Estimates for ideal, clean interfaces

| crystal | method | remark | W_sep [J m-2] |
|---|---|---|---|
| antiperovskite Ti3InN(110) on a cubic Sr3SnO(110) substrate | surrogate r2SCAN+rVV10 | - | 1.64 |
| cubic TaC(100) on a rhombohedral SmSI(0001) substrate | surrogate r2SCAN+rVV10 | this method failed a lab check: work of separation | 0.43 |
| hexagonal VB2(10-12) on a hexagonal Hf(10-11) substrate | surrogate r2SCAN+rVV10 | - | 5.46 |
| D03 Fe3Si(100) on a hexagonal PtSn(10-11) substrate | surrogate r2SCAN+rVV10 | - | 3.63 |
| bcc W(100) on a bcc K(111) substrate | surrogate r2SCAN+rVV10 | - | 0.98 |
| fcc Ac(100) on a cubic SrTiO3(100) substrate | surrogate r2SCAN+rVV10 | this method failed a lab check: work of separation | 2.69 |
| Fm-3m Li2Te(111) on P4/nmm BaZrN2(001) | surrogate r2SCAN+rVV10 | - | 0.85 |
| fcc Ag(110) on an orthorhombic BiTi8O7(010) substrate | surrogate r2SCAN+rVV10 | - | 1.64 |
| orthorhombic Pd3B(001) on a cubic LaPt2(110) substrate | surrogate r2SCAN+rVV10 | - | 2.94 |
| bcc Nb(110) on a cubic V3Sb(111) substrate | surrogate r2SCAN+rVV10 | - | 4.12 |
| cubic Fe(110) on a perovskite GdScO3(001) substrate | surrogate r2SCAN+rVV10 | this method failed a lab check: work of separation | 2.17 |
| Pt3Sn(111) on Ga-ended Ti2GaC(0001) (211 MAX structure) | surrogate r2SCAN+rVV10 | this method has passed no lab check, and failed one on pairs that react | 3.24 |